Machine-learning estimates, not calculations

| formula | method | remark | result |
|---|---|---|---|
| P63/mmc PdTe(0001) on Fm-3m Pd(100) | ML-r2SCAN+rVV10 | - | work of interfacial separation 2.63 J m-2 |
| Ce(001) on MgF2(110) (rutile structure) | ML-r2SCAN+rVV10 | this method failed a lab check: a work of adhesion's change between two substrates | work of separation (WoS) 0.83 J m-2 |
| I4/mmm NbPd3(101) on P42/nmc HfO2(101) | ML-r2SCAN+rVV10 | this method failed a lab check: work of separation | work of interfacial separation 2.06 J m-2 |
| HoRh (110) on top of titanium cobalt antimonide (110) | ML-r2SCAN+rVV10 | this method failed a lab check: work of separation | work of interfacial separation 2.89 J m-2 |
| barium selenide (100) on top of rhombohedral germanium telluride (11-20) | ML-r2SCAN+rVV10 | - | work of interfacial separation 0.42 J m-2 |
| Sb(0001) on VN(110) (rock salt structure) | ML-r2SCAN+rVV10 | this method has passed no lab check, and failed one on pairs that react | work of separation (WoS) 1.26 J m-2 |
| cobalt monosilicide (111) on top of ditantalum nitride (0001) | ML-r2SCAN+rVV10 | - | work of interfacial separation 5.34 J m-2 |
| molybdenum (110)/scheelite-structured hafnium germanate (001) | ML-r2SCAN+rVV10 | this method failed a lab check: a work of adhesion's change between two substrates | work of separation (WoS) 2.42 J m-2 |
| copper aluminum ditelluride (110) on top of ScAlN2 (110) [wurtzite (10-10)] | ML-r2SCAN+rVV10 | - | work of interfacial separation 1.1 J m-2 |
| thorium monophosphide (100) on top of sodium iodide (100) | ML-r2SCAN+rVV10 | this method failed a lab check: work of separation | work of interfacial separation 0.36 J m-2 |
| Cu15Si4 (100) on top of cubic tantalum nitride (100) | ML-r2SCAN+rVV10 | - | work of interfacial separation 2.13 J m-2 |
| lanthanum (001)/olivine-structured beryllium aluminate (100) | ML-r2SCAN+rVV10 | this method failed a lab check: a work of adhesion's change between two substrates | work of separation (WoS) 2.06 J m-2 |